Rough figures, taken from calculations and perturbed at random

At the approximate HSE06 level, He_i [0] in GaAs (zinc-blende) shows a hopping barrier for long-range diffusion (in all three dimensions) of 0.51 eV.
According to approximate r2SCAN, interstitially diffusing C in the 0 charge state in AlAs (F-43m) (zinc-blende, unpaired electrons: 2) (remark: The search reached its limit of time before it had tried every likely hop, so a lower path is likelier than usual; If the spin changes on the way, to 0 unpaired electrons, the barrier in r2SCAN could be as low as 0.93 eV; If the spin changes on the way, to 0 unpaired electrons, the barrier in HSE06 could be as low as 0.80 eV) has a hopping barrier for long-range diffusion (in all three dimensions) of 1.68 eV.